* CaAs₂O₆ (101̄2) (P3̄1m, trigonal): ML-r2SCAN meta-GGA surface formation energy 0.91 J/m^2
* SrFe₄O₇ (001) (C2/c, monoclinic): ML-r2SCAN+rVV10 surface formation energy 1.17 J/m^2
* Zr₅Sn₃C (0001) (P6₃/mcm, hexagonal): ML-r2SCAN meta-GGA surface formation energy 1.66 J/m^2
* AgHfF₅ (111̄) (C2/c, monoclinic): ML-r2SCAN meta-GGA surface formation energy 0.39 J/m^2
* BaSr₂Zn (113) (P4/mmm, tetragonal): ML-r2SCAN meta-GGA surface formation energy 0.44 J/m^2
* K₂PdSi₅Se₁₂ (100) (P4/mbm, tetragonal): ML-r2SCAN meta-GGA surface formation energy 0.10 J/m^2
* C₅H₇Br₃N₂ (001) (P2₁/c, monoclinic): ML-r2SCAN+rVV10 surface formation energy 0.16 J/m^2
* Sm2Si2O7 (P21/c), (10-1) surface: ML-r2SCAN meta-GGA surface formation energy 1.04 J/m^2